Rough figures, taken from calculations and perturbed at random

crystal  space group  system  functional  remark  result
wurtzite BeO  P63mc  interstitial H next to interstitial H  approximate HSE06  -  transition level above valence band (0/-2) 6.8 eV
4H-SiC  -  carbon-site phosphorus adjacent to an interstitial fluorine atom  approximate HSE06  P_C–F_i(+2) is lower with its parts further apart  transition level above valence band (+2/0) 0.64 eV
cubic Y$_{2}$O$_{3}$  -  oxygen-site nitrogen adjacent to an oxygen vacancy  approximate HSE06  N_O–v_O(+5) may not be converged  transition level above valence band (+5/+4) 0.46 eV
alpha-Al$_{2}$O$_{3}$  -  aluminum-site calcium adjacent to aluminum-site titanium  approximate HSE06  -  transition level above valence band (0/-1) 4.27 eV
m-HfO$_{2}$  -  hafnium-site scandium adjacent to an interstitial copper atom  approximate HSE06  -  transition level above valence band (+2/+1) 0.69 eV
monoclinic ZrO2  P21/c  Cl on O's site next to interstitial H  approximate HSE06  -  transition level above valence band (+2/0) 3.53 eV
hexagonal La$_{2}$O$_{3}$  -  oxygen-site nitrogen adjacent to lanthanum-site zirconium  approximate HSE06  -  transition level above valence band (0/-2) 5 eV
rutile TiO$_{2}$  -  titanium-site aluminum adjacent to titanium-site gallium  approximate HSE06  sensitive to the host's soft mode; the host may rearrange around Al_Ti–Ga_Ti(+1)  transition level above valence band (+1/0) 0.1 eV